tetragonal Sr6N2Te3 (space group I4/mmm) / ML-r²SCAN+rVV10 / valence-band separation E_v1 − E_v2: 0.001 eV
cubic Na2RbAsCl6 (space group Fm-3m) / ML-r²SCAN+rVV10 / valence-band separation E_v1 − E_v2: 0.926 eV
hexagonal Sr4Cu3F14 (strontium copper fluoride) (space group P-62m) / ML-DFT-r2SCAN / valence-band separation E_v1 − E_v2: 0.002 eV
tetragonal KBeTaO4 (potassium beryllium tantalum oxide) (space group I-4) / ML-DFT-r2SCAN / valence-band separation E_v1 − E_v2: 0.013 eV
C12H18N6O (space group C2/c) / ML-r²SCAN+rVV10 / valence-band separation E_v1 − E_v2: 0.004 eV
SnGe7Si16S48 (space group P-1) / ML-r²SCAN+rVV10 / valence-band separation E_v1 − E_v2: 0.019 eV
monoclinic AgRh(MoO4)2 (space group C2/m) / ML-DFT-r2SCAN / valence-band separation E_v1 − E_v2: 0.239 eV
orthorhombic ordered Cs0.5Li0.5LaO2 (space group Cmcm) / ML-DFT-r2SCAN / valence-band separation E_v1 − E_v2: 0.001 eV
C28H34N4O2 (space group P-1) / ML-r²SCAN+rVV10 / valence-band separation E_v1 − E_v2: 0.268 eV
orthorhombic zinc acetylide (space group Cmcm) / ML-DFT-r2SCAN / valence-band separation E_v1 − E_v2: 0.729 eV
tetragonal LiBCl4 (space group P-42c) / ML-r²SCAN+rVV10 / valence-band separation E_v1 − E_v2: 0.003 eV
tetragonal lithium boron nitride (space group I41/amd) / ML-DFT-r2SCAN / valence-band separation E_v1 − E_v2: 0.001 eV
monoclinic C3H7BaN3O3S3 (space group P21/c) / ML-r²SCAN+rVV10 / valence-band separation E_v1 − E_v2: 0.000 eV
trigonal Ba3TiSn2O9 (barium titanium tin oxide) (space group P-3m1) / ML-DFT-r2SCAN / valence-band separation E_v1 − E_v2: 0.000 eV
tetragonal Zn3MnS4 (zinc manganese sulfide) (space group P-4m2) / ML-DFT-r2SCAN / valence-band separation E_v1 − E_v2: 0.000 eV
orthorhombic CsAgCO3 (space group Ibca) / ML-DFT-r2SCAN / valence-band separation E_v1 − E_v2: 0.002 eV